Neural-network predictions for known or invented materials (not calculations)

Calculations on Ge₃₇Te₁₂Se₅₁ glass (at.%) with ML-r2SCAN (remark: a learned potential made the glass) yield a static relative permittivity of 12.7.

With ML-r2SCAN, we obtain for amorphous Ti48Sr35Ta17 oxide (remark: a learned potential made the glass) a static relative permittivity of 18.8.

Calculations on amorphous Zr54La31Hf15 oxide with ML-r2SCAN (remark: a learned potential made the glass) yield a static relative permittivity of 23.8.

Calculations on amorphous Ga59Cu22Si19 oxide with ML-r2SCAN (remark: a learned potential made the glass) yield a static relative permittivity of 9.7.

Calculations on amorphous Ge30S56Te14 with ML-r2SCAN (remark: a learned potential made the glass) yield a static relative permittivity of 7.8.

With ML-r2SCAN, we obtain for (ZnO)₀.₄₁₉(In₂O₃)₀.₁₉₈(MgO)₀.₃₈₃ glass (remark: a learned potential made the glass) a static relative permittivity of 12.9.

With ML-r2SCAN, we obtain for (TiO₂)₀.₆₅(Ga₂O₃)₀.₂₅(GeO₂)₀.₁ glass (remark: a learned potential made the glass) a static relative permittivity of 18.2.

Calculations on amorphous Mo98Bi2 oxide with ML-r2SCAN (remark: a learned potential made the glass) yield a static relative permittivity of 13.9.

Calculations on amorphous Al55In45 oxide with ML-r2SCAN (remark: a learned potential made the glass) yield a static relative permittivity of 11.8.

With ML-r2SCAN, we obtain for amorphous Al39Hf27Sb6Se28 (remark: a learned potential made the glass) a static relative permittivity of 15.5.

Calculations on Si₂₆Te₃₇S₃₇ glass (at.%) with ML-r2SCAN (remark: a learned potential made the glass) yield a static relative permittivity of 8.5.

Calculations on (TeO₂)₀.₈₁(Al₂O₃)₀.₁₉ glass with ML-r2SCAN (remark: a learned potential made the glass) yield a static relative permittivity of 14.6.

Calculations on Ge₃₀Si₁₇Te₂₆Se₂₇ glass (at.%) with ML-r2SCAN (remark: a learned potential made the glass) yield a static relative permittivity of 15.7.

With ML-r2SCAN, we obtain for Bi₂O₃–Nb₂O₅ glass (97 mol% Bi₂O₃, 3 mol% Nb₂O₅) (remark: a learned potential made the glass) a static relative permittivity of 26.1.

With ML-r2SCAN, we obtain for amorphous S42Ge28Zn24Ga6 oxide (remark: a learned potential made the glass) a static relative permittivity of 6.88.

Calculations on amorphous La45Hf30Sc25 oxide with ML-r2SCAN (remark: a learned potential made the glass) yield a static relative permittivity of 22.6.